Machine-learning estimates, not calculations

Formula, Theory, Remark, Result
PdS(110) [P42/m] with a NbAs2(001) [C2/m] overlayer, ML-estimated r2SCAN+rVV10, this method failed a lab check: work of separation, work of separation (WoS) 2.56 J m⁻²
V(110) on Y-terminated YB2(11−21), ML-estimated r2SCAN+rVV10, "this method has passed no lab check, and failed one on pairs that react", interfacial cleavage energy 2.6 J m⁻²
P63/mmc Lu(0001) on P63/mmc ScAl3C3(0001), ML-estimated r2SCAN+rVV10, this method failed a lab check: work of separation, work of separation (WoS) 2.79 J m⁻²
V(110) on YB-terminated YB2(11−21), ML-estimated r2SCAN+rVV10, "this method has passed no lab check, and failed one on pairs that react", interfacial cleavage energy 4.31 J m⁻²
Rh(111) on ZnF2(100) (rutile structure), ML-estimated r2SCAN+rVV10, "this method has passed no lab check, and failed one on pairs that react", interfacial cleavage energy 0.64 J m⁻²
Y5Si3(10-10) [P63/mcm] with an Ag(110) [Fm-3m] overlayer, ML-estimated r2SCAN+rVV10, -, work of separation (WoS) 2.29 J m⁻²
CaSO4(010) [Cmcm] with an Ag2BaGeS4(001) [I-42m] overlayer, ML-estimated r2SCAN+rVV10, -, work of separation (WoS) 0.56 J m⁻²
R-3m NaInSe2(10-14) on Pnma Sb2Se3(100), ML-estimated r2SCAN+rVV10, -, work of separation (WoS) 0.28 J m⁻²
YF3(101) [Pnma] with an YNbO4(010) [C2/c] overlayer, ML-estimated r2SCAN+rVV10, -, work of separation (WoS) 0.76 J m⁻²
HoTe(100) [Fm-3m] with a LaNi2(111) [Fd-3m] overlayer, ML-estimated r2SCAN+rVV10, -, work of separation (WoS) 1.53 J m⁻²
SiO2(001) [I-42d] with an InSe(0001) [P-6m2] overlayer, ML-estimated r2SCAN+rVV10, -, work of separation (WoS) 0.49 J m⁻²
AcCl3(10-10) [P63/m] with a Ni(111) [Fm-3m] overlayer, ML-estimated r2SCAN+rVV10, this method failed a lab check: work of separation, work of separation (WoS) 0.66 J m⁻²
P6222 TaGe2(10-11) on C2/m Pt3Si(110), ML-estimated r2SCAN+rVV10, -, work of separation (WoS) 3.15 J m⁻²
SrTiO3(100) [Pm-3m] with a FeCo(110) [Pm-3m] overlayer, ML-estimated r2SCAN+rVV10, this method failed a lab check: work of separation, work of separation (WoS) 1.78 J m⁻²
Ta6S(001) [C2/c] with a HfSi(001) [Pnma] overlayer, ML-estimated r2SCAN+rVV10, -, work of separation (WoS) 3.93 J m⁻²
HfRu(100) [Pm-3m] with a Co2AlSi2(0001) [P-3m1] overlayer, ML-estimated r2SCAN+rVV10, -, work of separation (WoS) 4.9 J m⁻²